# Predictions of a model fitted to DFT for materials that may not exist (not simulated directly)

Calculations on platinum containing dissolved chromium at 800 kelvin with ML-r2SCAN yield a grain boundary segregation free energy of 0.08 eV.
With ML-r2SCAN, we obtain for Bi in Ag at 850 K a grain boundary segregation free energy of -0.30 eV.
Calculations on Li in Al at 800 K with ML-r2SCAN yield a grain boundary segregation free energy of -0.21 eV.
With ML-r2SCAN, we obtain for In in Mo at 500 K a grain boundary segregation free energy of -0.95 eV.
Calculations on nickel containing dissolved gold at 850 kelvin with ML-r2SCAN yield a grain boundary segregation free energy of -0.59 eV.
With ML-r2SCAN, we obtain for tantalum containing dissolved boron at 600 kelvin a grain boundary segregation free energy of -2.62 eV.
Calculations on silver containing dissolved lithium at 600 kelvin with ML-r2SCAN yield a grain boundary segregation free energy of -0.09 eV.
With ML-r2SCAN, we obtain for ruthenium containing dissolved gold at 500 kelvin a grain boundary segregation free energy of -0.72 eV.
Calculations on tantalum containing dissolved thallium at 600 kelvin with ML-r2SCAN yield a grain boundary segregation free energy of -0.53 eV.
With ML-r2SCAN, we obtain for copper containing dissolved thallium at 850 kelvin a grain boundary segregation free energy of -0.72 eV.
Calculations on molybdenum containing dissolved fluorine at 900 kelvin with ML-r2SCAN yield a grain boundary segregation free energy of -2.62 eV.
Calculations on Te in Ti at 550 K with ML-r2SCAN yield a grain boundary segregation free energy of -0.45 eV.
With ML-r2SCAN, we obtain for rhodium containing dissolved titanium at 650 kelvin a grain boundary segregation free energy of -0.16 eV.
With ML-r2SCAN, we obtain for Co in Pd at 900 K a grain boundary segregation free energy of -0.17 eV.
Calculations on Bi in Pd at 650 K with ML-r2SCAN yield a grain boundary segregation free energy of -0.40 eV.
Calculations on nickel containing dissolved bismuth at 900 kelvin with ML-r2SCAN yield a grain boundary segregation free energy of -1.13 eV.
Calculations on titanium containing dissolved zirconium at 450 kelvin with ML-r2SCAN yield a grain boundary segregation free energy of -0.17 eV.
With ML-r2SCAN, we obtain for nickel containing dissolved yttrium at 650 kelvin a grain boundary segregation free energy of -1.69 eV.
With ML-r2SCAN, we obtain for rhodium containing dissolved molybdenum at 800 kelvin a grain boundary segregation free energy of -0.16 eV.
With ML-r2SCAN, we obtain for Sn in Pd at 550 K a grain boundary segregation free energy of -0.25 eV.
With ML-r2SCAN, we obtain for platinum containing dissolved zinc at 500 kelvin a grain boundary segregation free energy of 0.01 eV.
With ML-r2SCAN, we obtain for copper containing dissolved tin at 800 kelvin a grain boundary segregation free energy of -0.60 eV.
With ML-r2SCAN, we obtain for molybdenum containing dissolved zirconium at 800 kelvin a grain boundary segregation free energy of -0.59 eV.
With ML-r2SCAN, we obtain for nickel containing dissolved beryllium at 700 kelvin a grain boundary segregation free energy of -0.38 eV.